# Neural-network predictions (not simulated directly)

melt-quenched amorphous SiPON (23.3 at.% Si, 13.1 at.% P, 31.8 at.% O and 31.8 at.% N) by ML-r²SCAN+rVV10 (remark: a learned potential made the glass) -> gravimetric density 2.8 g/cc
a-Zr-Ag (39 at.% Ag, balance Zr) by ML-r²SCAN+rVV10 (remark: a learned potential made the glass) -> gravimetric density 7.8 g/cc